ML estimates:

Within ML-r2SCAN meta-GGA, the (0001) surface of In4Zn6GeO14 (P-3m1, trigonal) is found to have an ionization energy of 6.69 eV.
The (20-1) surface of AlBiSe (C2/m, monoclinic) was studied in ML-r2SCAN meta-GGA, where its ionization energy equals 4.95 eV.
The (10-1) surface of Ga3In3Sr6N10 (P-1, triclinic) was studied in ML-r2SCAN meta-GGA, where its ionization energy equals 2.98 eV.
The (102) surface of MnCaSrGeO6 (Pc, monoclinic) was studied in ML-r2SCAN meta-GGA, where its ionization energy equals 5.75 eV.
The (0001) surface of Ba2H3Cl (P-3m1) was studied in ML-r2SCAN meta-GGA, where its ionization energy equals 5.09 eV.
The (100) surface of C30H18N6O4S12 (P-1, triclinic) was studied in ML-r2SCAN meta-GGA, where its ionization energy equals 4.97 eV.
Within ML-r2SCAN meta-GGA, the (100) surface of TiNaGeO4 (P4_122, tetragonal) is found to have an ionization energy of 3.94 eV.
Within ML-r2SCAN meta-GGA, the (101) surface of SrIn2Ta2O7 (I4/mmm) is found to have an ionization energy of 4.56 eV.
Within ML-r2SCAN meta-GGA, the (10-1) surface of CsCuTiTe3 (P21/m) is found to have an ionization energy of 2.59 eV.
The (01-18) surface of Ca4Al2Si2O11 (R-3c) was studied in ML-r2SCAN meta-GGA, where its ionization energy equals 5.55 eV.
Within ML-r2SCAN meta-GGA, the (10-11) surface of Sc3LuO6 (R-3m, rhombohedral) is found to have an ionization energy of 6.22 eV.
The (11-20) surface of BaSeO3 (R3m) was studied in ML-r2SCAN meta-GGA, where its ionization energy equals 5.72 eV.